Estimated by a model fitted to DFT

With estimated r2SCAN+rVV10, we obtain for R-3c LaCuO3(11-20) on Fm-3m NiSi2(110) a work of separation per unit area of 3.47 J/m².
Calculations on cubic ScPt$_3$(111) on top of rhombohedral CdCl$_2$(0001) with estimated r2SCAN+rVV10 (remark: this method failed a lab check: work of separation) yield a work of separation per unit area of 0.5 J/m².
With estimated r2SCAN+rVV10, we obtain for P63/mmc Ho(0001) on Pnma Ni2Ge(100) a work of separation per unit area of 3.4 J/m².
With estimated r2SCAN+rVV10, we obtain for tetragonal Hf$_3$Ge$_2$(111) on top of hexagonal ZnO(10-10) (remark: this method failed a lab check: work of separation) a work of separation per unit area of 2.83 J/m².
Calculations on tetragonal InGaP$_2$(100) [zincblende (110)] on top of rhombohedral KLaTe$_2$(11-20) with estimated r2SCAN+rVV10 yield a work of separation per unit area of 0.6 J/m².
With estimated r2SCAN+rVV10, we obtain for trigonal Ti$_6$O(0001) on top of cubic CdSe(100) (remark: this method failed a lab check: work of separation) a work of separation per unit area of 2.61 J/m².
Calculations on P-421c Pd4Se(110) on P-6m2 WC(10-11) with estimated r2SCAN+rVV10 yield a work of separation per unit area of 4.37 J/m².
Calculations on tetragonal TiAlN$_2$(001) [rock salt (100)] on top of cubic Ca$_3$PN(100) with estimated r2SCAN+rVV10 (remark: this method failed a lab check: work of separation) yield a work of separation per unit area of 1.43 J/m².
With estimated r2SCAN+rVV10, we obtain for cubic NbO(100) on top of cubic HoMg(100) a work of separation per unit area of 2.86 J/m².
Calculations on cubic Au(100) on top of monoclinic As$_2$S$_3$(010) with estimated r2SCAN+rVV10 (remark: this method failed a lab check: work of separation) yield a work of separation per unit area of 0.6 J/m².
With estimated r2SCAN+rVV10, we obtain for Na(110) on Mo-ended Mo2B(001) (CuAl2 structure) (remark: this method has passed no lab check, and failed one on pairs that react) an interface separation energy of 1.43 J/m².
With estimated r2SCAN+rVV10, we obtain for hexagonal Ti$_2$AlN(0001) on top of cubic AlAs(111)A (remark: this method failed a lab check: work of separation) a work of separation per unit area of 2.95 J/m².
Calculations on cubic CoAl(110) on top of orthorhombic Co$_2$Si(100) with estimated r2SCAN+rVV10 yield a work of separation per unit area of 4.12 J/m².
With estimated r2SCAN+rVV10, we obtain for P4/mbm V3B2(100) on Fm-3m SrF2(111) (remark: this method failed a lab check: work of separation) a work of separation per unit area of 0.93 J/m².
With estimated r2SCAN+rVV10, we obtain for cubic K(111) on top of hexagonal Er(0001) a work of separation per unit area of 0.7 J/m².
With estimated r2SCAN+rVV10, we obtain for tetragonal Y$_2$BiO$_2$(101) on top of hexagonal Re(0001) a work of separation per unit area of 1.79 J/m².
Calculations on Imm2 Cu2SnTe3(101) on R-3 MgPSe3(0001) with estimated r2SCAN+rVV10 (remark: this method failed a lab check: work of separation) yield a work of separation per unit area of 0.26 J/m².
Calculations on tetragonal TaP(103) on top of hexagonal Ti(0001) with estimated r2SCAN+rVV10 yield a work of separation per unit area of 4.3 J/m².
With estimated r2SCAN+rVV10, we obtain for Pm-3m TbHg(100) on Pnma PtGe(001) a work of separation per unit area of 3.19 J/m².
With estimated r2SCAN+rVV10, we obtain for tetragonal CaWO$_4$(001) on top of monoclinic HfS$_3$(001) a work of separation per unit area of 0.26 J/m².
Calculations on orthorhombic V$_2$C(010) on top of cubic PtIn$_2$(111) with estimated r2SCAN+rVV10 yield a work of separation per unit area of 2.46 J/m².
With estimated r2SCAN+rVV10, we obtain for orthorhombic Co$_2$Si(101) on top of cubic Li$_2$Se(111) (remark: this method failed a lab check: work of separation) a work of separation per unit area of 1.07 J/m².
Calculations on P42/mnm IrO2(110) on P-1 In4Sn3O12(01-1) with estimated r2SCAN+rVV10 (remark: this method failed a lab check: work of separation) yield a work of separation per unit area of 2.07 J/m².
Calculations on cubic Nb$_3$Au(110) on top of cubic CuI(110) with estimated r2SCAN+rVV10 (remark: this method failed a lab check: work of separation) yield a work of separation per unit area of 2.13 J/m².
With estimated r2SCAN+rVV10, we obtain for P63/mmc Re(0001) on P-31c Ti6O(0001) a work of separation per unit area of 5.48 J/m².
Calculations on orthorhombic PbO(100) on top of monoclinic Pb$_2$O$_3$(10-2) with estimated r2SCAN+rVV10 yield a work of separation per unit area of 0.43 J/m².
Calculations on orthorhombic MgTi$_2$O$_5$(001) on top of cubic Ag$_2$O(100) with estimated r2SCAN+rVV10 yield a work of separation per unit area of 1.59 J/m².
With estimated r2SCAN+rVV10, we obtain for P4mm BaTiO₃(110)/Pnma LaCrO₃(001) a work of separation per unit area of 3.29 J/m².
Calculations on cubic NbRh$_3$(111) on top of cubic RbF(100) with estimated r2SCAN+rVV10 (remark: this method failed a lab check: work of separation) yield a work of separation per unit area of 0.56 J/m².
Calculations on Pm-3m LaMg(110) on Pnma YScO3(001) with estimated r2SCAN+rVV10 (remark: this method failed a lab check: work of separation) yield a work of separation per unit area of 1.93 J/m².
With estimated r2SCAN+rVV10, we obtain for trigonal Ba$_5$Nb$_4$O$_{15}$(0001) on top of hexagonal InGaO$_3$(0001) a work of separation per unit area of 0.63 J/m².
Calculations on cubic Nb$_3$Sn(111) on top of trigonal IrGe$_4$(10-10) with estimated r2SCAN+rVV10 yield a work of separation per unit area of 3.38 J/m².